# Neural-network predictions for materials that may not exist

With ML-r2SCAN with HSE06's shift, we obtain for amorphous Mo57N43 (at.%, ρ = 2.994 g/cm³) (remark: a learned potential made the glass; this method failed a lab check) a real part of the refractive index at 633 nm of 2.8.
With ML-r2SCAN with HSE06's shift, we obtain for amorphous Ge0.94Sc0.06O0.88N0.72 (remark: a learned potential made the glass; this method failed a lab check) a real part of the refractive index at 633 nm of 2.02.
Calculations on amorphous Ta51Zr49 oxide with ML-r2SCAN with HSE06's shift (remark: a learned potential made the glass; this method failed a lab check) yield a real part of the refractive index at 633 nm of 2.16.
Calculations on amorphous Nb38Si32Cu30 oxide with ML-r2SCAN with HSE06's shift (remark: a learned potential made the glass; this method failed a lab check) yield a real part of the refractive index at 633 nm of 1.91.
Calculations on amorphous HfO2–TiO2–Ta2O5 (89.2 mol% HfO2, 8.2 mol% TiO2, 2.6 mol% Ta2O5) with ML-r2SCAN with HSE06's shift (remark: a learned potential made the glass; this method failed a lab check) yield a real part of the refractive index at 633 nm of 2.12.
Calculations on amorphous Al2O3–La2O3–WO3 (63 mol% Al2O3, 22.2 mol% La2O3, 14.8 mol% WO3) with ML-r2SCAN with HSE06's shift (remark: a learned potential made the glass; this method failed a lab check) yield a real part of the refractive index at 633 nm of 1.82.
With ML-r2SCAN with HSE06's shift, we obtain for amorphous Al51Ni49 oxynitride with 56% N (remark: a learned potential made the glass; this method failed a lab check) a real part of the refractive index at 633 nm of 2.14.
With ML-r2SCAN with HSE06's shift, we obtain for amorphous Hf0.94Al0.06O0.39N1.05 (remark: a learned potential made the glass; this method failed a lab check) a real part of the refractive index at 633 nm of 2.60.
With ML-r2SCAN with HSE06's shift, we obtain for amorphous Ti16Zr12Si67H5 (at.%, ρ = 2.433 g/cm³) (remark: a learned potential made the glass; this method failed a lab check) a real part of the refractive index at 633 nm of 3.3.
With ML-r2SCAN with HSE06's shift, we obtain for amorphous Hf92Sc5Zr3 oxide (remark: a learned potential made the glass; this method failed a lab check) a real part of the refractive index at 633 nm of 2.10.
With ML-r2SCAN with HSE06's shift, we obtain for amorphous Zn46Sn24Al21Sb9 oxide (remark: a learned potential made the glass; this method failed a lab check) a real part of the refractive index at 633 nm of 1.96.
With ML-r2SCAN with HSE06's shift, we obtain for amorphous Al2O3–BaO–SiO2 (63.9 mol% Al2O3, 27.9 mol% BaO, 8.2 mol% SiO2) (remark: a learned potential made the glass; this method failed a lab check) a real part of the refractive index at 633 nm of 1.66.
With ML-r2SCAN with HSE06's shift, we obtain for amorphous Si53Ge27Mg20 oxide (remark: a learned potential made the glass; this method failed a lab check) a real part of the refractive index at 633 nm of 1.57.
Calculations on amorphous HfO2–Al2O3–Ta2O5 (81.7 mol% HfO2, 15.4 mol% Al2O3, 3 mol% Ta2O5) with ML-r2SCAN with HSE06's shift (remark: a learned potential made the glass; this method failed a lab check) yield a real part of the refractive index at 633 nm of 2.02.
With ML-r2SCAN with HSE06's shift, we obtain for amorphous HfO2–Nb2O5 (81 mol% HfO2, 19 mol% Nb2O5) (remark: a learned potential made the glass; this method failed a lab check) a real part of the refractive index at 633 nm of 2.14.
Calculations on amorphous HfO2–Al2O3–SiO2–La2O3 (74.3 mol% HfO2, 16.8 mol% Al2O3, 6 mol% SiO2, 3 mol% La2O3) with ML-r2SCAN with HSE06's shift (remark: a learned potential made the glass; this method failed a lab check) yield a real part of the refractive index at 633 nm of 1.97.